Neural-network predictions for real and hypothetical materials (not calculations):

* tetragonal Sr$_4$Zn$_7$Sb$_7$Au$_2$ (space group P-4m2), Au–Zn exchange defect, charge: 0: ML-r²SCAN energy to exchange two nearby atoms -0.04 eV
* cubic Zn$_{23}$Y$_6$C (space group Fm-3m), Y–Zn exchange defect, charge: 0: ML-r²SCAN energy to exchange two nearby atoms 2.97 eV
* cubic RuBi$_{12}$O$_{20}$ (space group I23), Bi–Ru exchange defect, charge: 0: ML-r2SCAN+U energy to exchange two nearby atoms 1.57 eV
* orthorhombic antimony(III) fluoride (space group Pnma), F–Sb exchange defect, charge: 0: ML-r2SCAN+rVV10 energy to exchange two nearby atoms 4.16 eV
* MgPd2Pt6Rh3 (space group Pm-3m), Pt and Pd on each other's sites, charge: 0: ML-r²SCAN energy to exchange two nearby atoms -0.04 eV
* triclinic ZrMg$_2$Y$_2$B$_6$N$_4$ (space group P-1), B–Mg exchange defect, charge: 0: ML-r²SCAN energy to exchange two nearby atoms 5.00 eV
* YGa2 (space group Fd-3m), Y and Ga on each other's sites, charge: 0: ML-r²SCAN energy to exchange two nearby atoms 3.23 eV
* hexagonal Pr$_3$WO$_9$Bi (space group P6$_3$), Pr–W exchange defect, charge: 0: ML-r²SCAN energy to exchange two nearby atoms 3.51 eV
* cubic ordered Al$_{0.875}$Ga$_{0.125}$Co$_2$Ge$_2$ (space group P-43m), Al–Co exchange defect, charge: 0: ML-r²SCAN energy to exchange two nearby atoms 1.16 eV
* tetragonal AlSn$_2$Zn$_9$ (space group P4/mmm), Al–Zn exchange defect, charge: 0: ML-r²SCAN energy to exchange two nearby atoms -0.14 eV
* Cd2(OH)3Cl (space group Pnma), Cl and Cd on each other's sites, charge: 0: ML-r²SCAN energy to exchange two nearby atoms 4.73 eV
* Ba3NiAg2O9 (space group P63/mmc), Ni and Ag on each other's sites, charge: 0: ML-r2SCAN+U energy to exchange two nearby atoms 0.66 eV